Estimates, from a fitted model

# ML-estimated relative permittivity; ML-estimated Debye temperature Θ_D [K]
B3Ca4InO10, 10.2 501
Ca3LaNb3O12, 34.1 473
B3GeMn2O9Tl, 9.7 436
O0.85Sb0.15, 6.5 269
B3O10Sr4Tb, 10.6 409
Lu2In6Fe3S15, 15.7 262
C4CoLiO4, 3.50 310
CS3Sr, 9.6 264